{"compound": "CaSnGeO5", "space_group": "P-1", "method": "ML-DFT (r2SCAN)", "mh* [m_0]": 4.0}
{"compound": "SrCa2(PO4)2", "space_group": "P6_422", "system": "(22-43) slab", "method": "ML-DFT (r2SCAN)", "VBM depth below vacuum [eV]": 6.03}
{"compound": "non-crystalline 35.1Y2O3-64.9SiO2 (mol%)", "method": "an ML model of a learned potential", "density [g/cm3]": 3.93}
{"compound": "indium arsenide (100)/hafnium diboride interface", "method": "ML-DFT (r2SCAN)", "interface energy [J m-2]": 1.81}
{"compound": "Tl5AgHF3", "space_group": "Ama2", "method": "ML-r2SCAN+rVV10", "conduction-band effective mass [m_0]": 0.39}
{"compound": "Ba6Bi2PN", "space_group": "P21/c", "system": "(001) surface, from the bulk band edges", "method": "ML-hybrid DFT (HSE06)", "VBM depth below vacuum [eV]": 2.65}
{"compound": "Ca2ZrNi9", "space_group": "R-3m", "method": "ML-DFT (r2SCAN)", "predicted energy band gap [eV]": 0.00}
{"compound": "P-6m2 niobium nitride (10-10)/P6_3/m silicon nitride (10-10) Schottky contact, coincidence cell 3", "method": "ML-r2SCAN+rVV10 with HSE06 band edges", "remark": "this method failed a lab check", "Schottky barrier height for electrons [eV]": 4.14}